an ML model of the study of a defect (r2SCAN+rVV10, against HSE06's band edges) predicts that interstitial Ag in Cd3ZnTe4 (I-42m) (remark: further charges may be stable) has a defect formation energy for a midgap Fermi level, minimized over the allowed atomic chemical potentials of 0.91 eV.
ML-r²SCAN predicts that hexagonal calcium copper bismuth phosphide (Ca<sub>8</sub>Cu<sub>8</sub>BiP<sub>7</sub>) (P-6m2) has an ω<sub>p</sub> of 2.10 eV.
ML-HSE06+SOC gives InP/Mg<sub>0.8125</sub>Zn<sub>0.1875</sub>Se, pseudomorphic on In<sub>0.25</sub>Al<sub>0.75</sub>P(001) (remark: this method failed a lab check) a barrier height for electrons going from InP to Zn<sub>0.1875</sub>Mg<sub>0.8125</sub>Se of 0.45 eV.
ML-HSE06 on a learned potential's paths gives barium vacancy hopping in monoclinic barium oxide (BaO) (Pm) (ion charge: 2, path: the easiest) an E<sub>m</sub> of 0.98 eV.
ML-r2SCAN+rVV10 predicts that Rb3Ce2ScS6 (C2/m) has a ΔH<sub>f</sub> of -2.10 eV/atom.
ML-r²SCAN gives a solid solution of niobium in ruthenium at a temperature of 850 K a Gibbs energy of GB segregation of -0.32 eV.
ML-r2SCAN+rVV10 gives bilayer Nb2AsTe2 (remark: this method failed a lab check) an interfacial work of separation of 0.393 J m⁻².
ML-HSE06 gives triclinic Sc<sub>5</sub>Sb<sub>2</sub>Rh<sub>3</sub>O<sub>15</sub>(001) (P1) (from the bulk band edges) an ionisation energy of 5.41 eV.
ML-HSE06 with spin-orbit coupling where it matters, averaged at 300 K, over all directions predicts that Zn2In5P5Se2 (R3m) has a direction-averaged hole mass from HSE06 of 0.50 m₀.
ML-r²SCAN gives a solid solution of manganese in tantalum at a temperature of 600 K a Gibbs energy of GB segregation of -0.70 eV.
ML-r²SCAN predicts that the (10-13) surface of CaPt2 (P63/mmc) has a work function Φ of 3.44 eV.
ML-r²SCAN predicts that monoclinic KYSiSe<sub>4</sub>(001) (P2<sub>1</sub>) has a surface energy γ of 0.16 J m⁻².
ML-DD-r2SCANH with spin-orbit coupling gives Ag2CdSiS4 (Pc) an estimated energy gap of 2.95 eV.
ML-r²SCAN gives orthorhombic BaSrZnWO<sub>6</sub> (Ima2) (at 300 kelvin) a phonon thermal conductivity of the isotopically pure crystal of 2.27 W/m-K.
ML-HSE06 gives hexagonal Ca-Nb-Co compound CaNbCo<sub>2</sub> (P6<sub>3</sub>/mmc) an estimated energy gap of 0.00 eV.
ML-r2SCAN+rVV10 gives monolayer SnSe on Zr(0001) an unrelaxed work of adhesion of 4.22 J m⁻².